Machine-learning estimates, not calculations

HfO2 [Pca21], interstitial C next to interstitial Cr by ML-hybrid DFT (HSE06) (remark: shallow levels aren't counted) -> transition level above valence band (0/-1) 3.72 eV
4H-SiC, In substituting for C neighboring Ga substituting for Si by ML-hybrid DFT (HSE06) (remark: shallow levels aren't counted) -> transition level above valence band (+2/+1) 0.15 eV
corundum (Al₂O₃), Fe interstitial defect neighboring Nb substituting for Al by ML-hybrid DFT (HSE06) (remark: shallow levels aren't counted) -> transition level above valence band (+2/+1) 4.18 eV
cubic Y₂O₃, Si substituting for Y neighboring P substituting for O by surrogate hybrid DFT (HSE06) (remark: shallow levels aren't counted) -> transition level above valence band (0/-2) 5.01 eV
ordered Hf₀.₅Zr₀.₅O₂ [Pc], vacancy on the O sublattice neighboring Ca substituting for Zr, compositionally ordered alloy by surrogate hybrid DFT (HSE06) (remark: shallow levels aren't counted) -> transition level above valence band (-1/-2) 4.66 eV
Si2N2O [Cmc21], Cd on Si's site next to a vacancy of Si by surrogate hybrid DFT (HSE06) (remark: shallow levels aren't counted) -> transition level above valence band (0/-1) 1.76 eV
cubic Sc2O3 [Ia-3], In on Sc's site next to La on Sc's site by ML-hybrid DFT (HSE06) (remark: shallow levels aren't counted) -> transition level above valence band (0/-2) 5.38 eV
Cu₂O [Pn3̄m], H interstitial defect neighboring a F interstitial defect by ML-predicted hybrid DFT (HSE06) (remark: shallow levels aren't counted) -> transition level above valence band (0/-1) 1.73 eV
rutile (TiO₂), C interstitial defect neighboring As substituting for O by ML-estimated hybrid DFT (HSE06) (remark: shallow levels aren't counted) -> transition level above valence band (+3/+1) 2.25 eV
zinc blende InP, Mn interstitial defect neighboring C substituting for In by ML-predicted hybrid DFT (HSE06) (remark: shallow levels aren't counted) -> transition level above valence band (0/-1) 1.3 eV
β-Si3N4 [P63/m], Hf on Si's site next to a vacancy of Si by ML-estimated hybrid DFT (HSE06) (remark: shallow levels aren't counted) -> transition level above valence band (0/-1) 1.06 eV
m-ZrO₂, N interstitial defect neighboring Na substituting for Zr by surrogate hybrid DFT (HSE06) (remark: shallow levels aren't counted) -> transition level above valence band (-2/-4) 3.41 eV
rutile SnO₂, Zr substituting for Sn neighboring Re substituting for Sn by ML-hybrid DFT (HSE06) (remark: shallow levels aren't counted) -> transition level above valence band (+2/+1) 2.28 eV
Si-I, Mn interstitial defect neighboring a Mn interstitial defect by ML-estimated hybrid DFT (HSE06) (remark: shallow levels aren't counted) -> transition level above valence band (+2/+1) 0.69 eV
hexagonal GaN, Ca substituting for Ga neighboring Ag substituting for Ga by ML-estimated hybrid DFT (HSE06) (remark: shallow levels aren't counted) -> transition level above valence band (-1/-2) 1.38 eV
InGaZnO₄ [P2/m], interstitial O neighboring Be substituting for Zn, compositionally ordered alloy by ML-hybrid DFT (HSE06) (remark: shallow levels aren't counted) -> transition level above valence band (0/-2) 2.88 eV
zinc blende CdTe, Ni interstitial defect neighboring N substituting for Te by ML-estimated hybrid DFT (HSE06) (remark: shallow levels aren't counted) -> transition level above valence band (+1/0) 0.65 eV
HfSiO₄ [I4₁/amd], La substituting for Si neighboring Be substituting for Hf by ML-estimated hybrid DFT (HSE06) (remark: shallow levels aren't counted) -> transition level above valence band (+2/+1) 0.25 eV
molybdenite (MoS₂) [P6₃/mmc], K interstitial defect neighboring a Cu interstitial defect by ML-estimated hybrid DFT (HSE06) (remark: shallow levels aren't counted) -> transition level above valence band (+1/0) 0.89 eV
β-Ga2O3 [C2/m], Ag on Ga's site next to a vacancy of O by surrogate hybrid DFT (HSE06) (remark: shallow levels aren't counted) -> transition level above valence band (0/-2) 3.55 eV
bixbyite In2O3 [Ia-3], Mo on In's site next to interstitial H by ML-estimated hybrid DFT (HSE06) (remark: shallow levels aren't counted) -> transition level above valence band (+3/+2) 1.98 eV
α-quartz SiO₂, vacancy on the Si sublattice neighboring Mg substituting for Si by ML-hybrid DFT (HSE06) (remark: shallow levels aren't counted) -> transition level above valence band (0/-1) 2.92 eV
tungstenite (WS₂) [P6₃/mmc], H interstitial defect neighboring F substituting for S by ML-estimated hybrid DFT (HSE06) (remark: shallow levels aren't counted) -> transition level above valence band (+2/0) 0.16 eV
cubic GaAs, Li interstitial defect neighboring a C interstitial defect by surrogate hybrid DFT (HSE06) (remark: shallow levels aren't counted) -> transition level above valence band (0/-1) 1.31 eV
CuAu-I ordered In₀.₅Ga₀.₅As [P4̄m2], W substituting for In neighboring F substituting for As, compositionally ordered alloy by estimated hybrid DFT (HSE06) (remark: shallow levels aren't counted) -> transition level above valence band (+3/+2) 0.19 eV
rutile GeO2 [P42/mnm], Al on Ge's site next to P on Ge's site by ML-predicted hybrid DFT (HSE06) (remark: shallow levels aren't counted) -> transition level above valence band (+1/0) 0.06 eV
zinc blende ZnS [F4̄3m], Cl interstitial defect neighboring Ba substituting for Zn by ML-predicted hybrid DFT (HSE06) (remark: shallow levels aren't counted) -> transition level above valence band (+1/-1) 1.1 eV
zinc blende Si₀.₅Ge₀.₅, Lu substituting for Si neighboring Ga substituting for Si, compositionally ordered alloy by surrogate hybrid DFT (HSE06) (remark: shallow levels aren't counted) -> transition level above valence band (-1/-2) 0.55 eV
B3 AlAs, K interstitial defect neighboring Fe substituting for Al by ML-hybrid DFT (HSE06) (remark: shallow levels aren't counted) -> transition level above valence band (+1/0) 0.6 eV
cubic diamond (C), substitutional Sn neighboring substitutional Pd by ML-hybrid DFT (HSE06) (remark: shallow levels aren't counted) -> transition level above valence band (+2/+1) 0.45 eV
wurtzite AlN [P63mc], Ca on Al's site next to Mn on Al's site by ML-predicted hybrid DFT (HSE06) (remark: shallow levels aren't counted) -> transition level above valence band (+2/+1) 0.1 eV
zircon-type ZrSiO₄, P substituting for Zr neighboring Ge substituting for Si by ML-estimated hybrid DFT (HSE06) (remark: shallow levels aren't counted) -> transition level above valence band (+2/+1) 0.21 eV